cubic Ag3TaSe4 (space group P-43m, No. 215) by ML-r2SCAN+rVV10 → energy of formation -0.44 eV/atom
Ti3Cu3TcSbP6O28 (space group P1) by ML-r2SCAN+U → energy of formation -2.29 eV/atom
orthorhombic ordered Ir2In0.5Ga0.5 (space group Pnma, No. 62) by ML-DFT-r2SCAN → energy of formation -0.11 eV/atom
tetragonal Sr7BeIn18Cu6 (space group P4/mmm, No. 123) by ML-DFT-r2SCAN → energy of formation -0.32 eV/atom